# Output of a DFT surrogate for possibly hypothetical materials (not first-principles results)

Task: estimate the ML-DFT-r2SCAN result for HfCu5P2 in Immm.
Answer: SOC-corrected cohesive energy 4.36 eV/atom

Task: estimate the ML-DFT-r2SCAN result for AlNi₂Ce₂ in P4/mbm.
Answer: imaginary part of the dielectric constant due to interband transitions at 0.75 eV 56

Task: estimate the ML-r²SCAN+rVV10 result for CdSe (0001)B (P6₃mc) on a BN (111)B (F4̄3m) substrate, coincidence cell 2.
Answer: interfacial dipole shift -0.46 eV

Q: What does ML-DFT-HSE06 give for a (102)-oriented surface of Ge₅Sb₂Te₅ in P2₁ (from the bulk band edges)?
A: The electron affinity is 4.01 eV.

Q: What does ML-DFT-r2SCAN give for PdLaSi₃ in I4mm?
A: The imaginary part of the dielectric constant due to interband transitions at 1.25 eV is 23.9.

Task: estimate the ML-r²SCAN shifted to the HSE06 gap result for InRa₂O₃Cl in P4/nmm.
Answer: ordinary-ray index of refraction at a wavelength of 589 nm 1.98

Q: What does ML-r²SCAN shifted to the HSE06 gap give for Ca₂GeP₂ in Cmc2₁?
A: The maximum theoretical PV efficiency for a 0.5-micrometer-thick absorber (direct absorption only) is 15.2 %.

Q: What does ML-r²SCAN+U give for Ga₂Ni₂O₅ in P222₁?
A: The estimated smallest direct gap is 2.49 eV.